compound; functional; interface energy [J/m²]
VPd3/AlN(000-1) metal-semiconductor junction; ML-r²SCAN; 1.90